Within ML-r2SCAN, NbCoIrGa in I-4m2, No. 119 is found to have a predicted band gap of 0.00 eV.
amorphous Ag38La21Te14Se27 was studied in ML-r2SCAN+rVV10 (remark: a learned potential made the glass), where its density equals 6.84 g/cm³.
Within ML-r2SCAN+rVV10, Ca3IrN in P21/m, No. 11 is found to have a predicted band gap of 0.00 eV.
Within ML-HSE06+SOC, the In0.0625Al0.5Ga0.4375N/AlN heterojunction, strained to GaN (0001) (remark: this method failed a lab check) is found to have an electron barrier from the first layer into the second of 1.02 eV.
the Zn0.6875Cd0.3125Se0.8125Te0.1875/InxAl1−xAs (x = 0.4375) heterojunction, strained to GaP (001) was studied in ML-HSE06+SOC (remark: this method failed a lab check), where its electron barrier from the first layer into the second equals 0.10 eV.
the PbZrO3/YxBi1−xScO3 (x = 0.5) heterojunction, strained to LaAl0.5In0.5O3 (001) was studied in an ML model of a dielectric-dependent hybrid+SOC (remark: this method failed a lab check), where its hole barrier from the first layer into the second equals 0.01 eV.
Sc4Al4GeC3 in C2/m, No. 12 was studied in ML-r2SCAN, where its plasma frequency equals 3.27 eV.
amorphous Mg17Se55Te28 was studied in ML-r2SCAN+D3 (remark: a learned potential made the glass), where its formation energy equals -0.26 eV/atom.
Within ML-r2SCAN+U+rVV10, Cs2MnBr5 in I4mm is found to have an electron effective mass of 2.64 m_e.
CdPt2Au10 in Fmmm, No. 69 was studied in ML-r2SCAN, where its plasma frequency equals 6.33 eV.
Within ML-r2SCAN+rVV10, Ba2HoCl7 in P21/c, No. 14 is found to have a formation energy of -2.90 eV/atom.
C16H8Sc4Se4 in P-1, No. 2 was studied in ML-r2SCAN+rVV10, where its electron effective mass equals 2.22 m_e.
Within ML-r2SCAN+rVV10, PbGa2SiSe6 in P1, No. 1 is found to have a predicted band gap of 2.26 eV.
Within ML-r2SCAN+rVV10, Zn4GeCl4 in C2/m, No. 12 is found to have an electron effective mass of 0.34 m_e.
SrPdIr2Hf4 in R-3m, No. 166 was studied in ML-r2SCAN, where its plasma frequency equals 3.19 eV.
Within ML-r2SCAN+rVV10, amorphous Te81S19 (remark: a learned potential made the glass) is found to have a formation energy of 0.12 eV/atom.
Within ML-r2SCAN, Sn4Hg2N(100) in Fd-3m, No. 227 is found to have a work function of 4.25 eV.
Within ML-r2SCAN+rVV10 with HSE06 band edges, a β′-NbRu(111) contact on cubic ZnAl2O4(111) (remark: this method failed a lab check) is found to have an electron barrier of 1.70 eV.
PuMo6S8 in R-3 was studied in ML-r2SCANh, where its formation energy equals -1.07 eV/atom.
the Al0.9375Ga0.0625As0.3125Sb0.6875/Al0.5Ga0.5As0.125Sb0.875 heterojunction, strained to InP (001) was studied in ML-HSE06+SOC (remark: this method failed a lab check), where its electron barrier from the first layer into the second equals 0.07 eV.
Mo and Be on each other's sites in Ta8Be12Al4Mo3 in R-3m (charge: 0) was studied in ML-r2SCAN, where its energy to exchange two nearby atoms equals 1.38 eV.
Hf2Ta4Al5Pt8 in I4/mmm, No. 139 was studied in ML-r2SCAN, where its shear modulus equals 93 GPa.
Within ML-r2SCAN, the AuSb2/Si(110) contact, with Ga segregation is found to have an interface energy of 0.67 J/m².
Within ML-RPBE, Ca9Mg12Zn14In7(010) in C2/m, No. 12 is found to have an adsorption energy of OH by RPBE of -1.79 eV.